Surrogate-model predictions

formula, theory, ideal work of separation [J m⁻²]
Pnma YF3(010) on C2/m SrBi2O4(100), estimated r2SCAN+rVV10, 0.2
F4̄3m ScAuSn(110)/P4₂/mnm MgH₂(110) interface, estimated r2SCAN+rVV10, 1.3
Pm3̄m SmRh(111)/Fm3̄m Ag(100) interface, estimated r2SCAN+rVV10, 2.5
Cmc2₁ MoP₂(021)/P6̄m2 MoP(0001) interface, estimated r2SCAN+rVV10, 4.1
P4/mbm Ta₃B₂(100)/P6₃/mmc Ta₄AlC₃(0001) interface, estimated r2SCAN+rVV10, 5
P6/mmm LaCu₂(101̄1)/P2₁/m MoTe₂(001) interface, estimated r2SCAN+rVV10, 1.2
Cmcm SrSn(001)/Pm3̄n V₃Ge(110) interface, estimated r2SCAN+rVV10, 2.2
Fd3̄m HfW₂(110)/R3̄m Ti₅Al₂C₃(0001) interface, estimated r2SCAN+rVV10, 4.5